Values estimated by a neural network for real and hypothetical materials.

We ran ML-r²SCAN+rVV10 with HSE06 band edges on Li_Cd in CdSe (P63mc) (remark: further charges may be stable) and found that its transition level above valence band (0/-1) is 0.11 eV.
We ran ML-DFT-HSE06 on Cl_N in CaSiN2 (Pbca) (remark: further charges may be stable) and found that its transition level above valence band (0/-1) is 4.01 eV.